Estimated by a model fitted to DFT

monoclinic HfO<sub>2</sub>, K<sub>Hf</sub>–P<sub>O</sub> center by ML-HSE06 → binding energy (positive if they attract) (between neutral defects) 6.23 eV
4H-SiC (space group P6<sub>3</sub>mc, #186), S<sub>Si</sub>–H<sub>i</sub> center by ML-estimated HSE06 → binding energy (positive if they attract) (Fermi level at the valence band's top) -0.74 eV
alpha-Al<sub>2</sub>O<sub>3</sub>, F<sub>O</sub>–Sr<sub>Al</sub> center by ML-HSE06 → binding energy (positive if they attract) (between neutral defects) 8.01 eV